Read every value below as a machine-learned estimate of what the stated method would give, not as a calculation or measurement. Some random noise has been added.

The ML-HSE06 data give the interstitial detachment energy (cost of moving the added interstitial far from the cluster, all species neutral) for diamond cubic silicon (Fd-3m, no. 227) containing a single S interstitial attached to the vacancy-centred Te4V cluster as about 0.27 eV.
The ML-HSE06 data give the complex binding energy for neutral pair from neutral constituents (positive = bound) for the Cu_Ge–Y_Ge center in Ge as 1.9 eV.
For the InV cluster in diamond-cubic germanium after capturing the Zr_i defect, the trapping energy (energy released when the neutral cluster binds one more neutral interstitial) at the ML-HSE06 level of theory is 2.9 eV.
Property: Eb for neutral defects (isolated defects minus complex); system: the Na_Si–Ti_Si pair in diamond cubic silicon; ML-HSE06 value: about 2.4 eV.
Q: What is the ML-HSE06 attachment energy (one extra neutral interstitial joining a neutral cluster, positive if bound) for interstitial Mn trapped by a single SbV defect in diamond-cubic Ge (Fd-3m)? A: about 3.6 eV.
Density functional theory with ML-HSE06 puts the complex binding energy (neutral pair from neutral constituents, positive = bound) for a Pd_Ge-Au_Si pair in zinc blende Si0.5Ge0.5 (F-43m, long-range-ordered alloy) at 0.87 eV.
Density functional theory with ML-HSE06 puts the stepwise interstitial binding energy for the defect in diamond cubic silicon (Fd-3m) made by adding the Mn_i defect to the dopant-decorated vacancy Ga4V (remark: all defects neutral) at 2.0 eV.
The ML-HSE06 result for the binding energy (neutral pair from neutral constituents, positive = bound) of As on Si's site next to interstitial Fe in zinc-blende SiGe (F-43m, an ordered alloy) is 0.31 eV.
In the case of the vacancy-dopant cluster SV in diamond cubic Si (Fd-3m) with a single Cu interstitial attached (remark: all defects neutral), the incremental interstitial binding energy from ML-HSE06 is about 3.4 eV.
